# Predictions of a model fitted to DFT (not simulated directly)

We ran ML-r2SCAN+rVV10 and r2SCAN on Sr2ZnAs2 (No. 36) and found that its maximum energy harvesting figure of merit is 10.7 GPa.
When strontium titanate (SrTiO3) (No. 148) is calculated with ML-r2SCAN meta-GGA, the optical index n is 2.1.
We ran ML-r2SCAN+U on magnesium ultraphosphate (MgP4O11) (No. 2) and found that its DOS effective mass md* of the conduction band is 0.5 mₑ.
When VW2Mo (No. 71) is calculated with ML-r2SCAN meta-GGA, the bandgap calculated with spin–orbit coupling (SOC) is 0.0 eV.
When C20H16N4O4 (No. 2) is calculated with ML-r2SCAN+rVV10, the predicted direct-gap volume deformation potential aV is 0.9 eV.
We ran ML-r2SCAN meta-GGA on TcO2F (No. 123) and found that its mean atomic volume is 13 Å^3/atom.
When Zn3I2Cl4 (No. 199) is calculated with ML-r2SCAN meta-GGA, the r²SCAN energy gap without spin-orbit interaction is 3.8 eV.
We ran ML-r2SCAN meta-GGA on LaZn2In9 (No. 65) and found that its Poisson's ratio σ is 0.39.
When Zr2Zn3 (I4/mmm) is calculated with ML-r2SCAN meta-GGA, the volume-specific absorption cross-section σ_abs/V of a small sphere in H₂O (700–1350 nm) is 5.8 μm²/μm³.
When CdF2(110) (Fm-3m) deposited on Ba2MgWO6(110) (Fm-3m), fit 2 is calculated with ML-r2SCAN+rVV10, the shortest film–substrate distance is 2.1 Å.
When Sr2PdGa (R3m) is calculated with ML-r2SCAN+rVV10 (remark: probably metallic, and in good metals electrons carry most of the heat), the minimal lattice thermal conductivity (k_min) is 0.28 W/(m K).
When Li3In(NO4)2 (C2/m) is calculated with ML-r2SCAN+SOC, the spin-splitting energy ΔE (CB) is 0 meV.